Estimates, from a fitted model

ML-estimated band gap [electron volts]:
EuGe2Se4: 1.72
tin indium selenide Sn0.97In0.03Se2: 1.15
zinc cadmium phosphide Zn0.63Cd2.37P2: 0.82
zinc cadmium sulfide Zn0.95Cd0.05S: 3.52
Nd0.04La0.96GaO3: 4.51
neodymium cadmium scandium oxide NdCd0.06Sc0.94O3: 5.46
lithium zinc chromium oxide LiZn2CrO4: 3.04
sodium vanadium telluride Na3VTe4: 1.05